Neural-network predictions for materials that may not exist (not first-principles results)

Fe2Ag3Pd3 in Im-3m, (211) surface / ML-DFT (r2SCAN) / surface energy σ: 1.39 J m-2
Hf₂Fe₃Hg₃Ir₄ in P3m1, no. 156 / ML-DFT (r2SCAN) / shear modulus μ: 43.8 GPa
HfGeO₄ in I4₁/a, no. 88, F_O defect / an ML model of the study of a defect (r2SCAN, against HSE06's band edges) (remark: further charges may be stable) / defect formation energy at mid-gap under the most favorable growth conditions: 0.57 eV
Cs2PtBr6 in Fm-3m / ML-r2SCAN+rVV10 / shear modulus μ: 8.7 GPa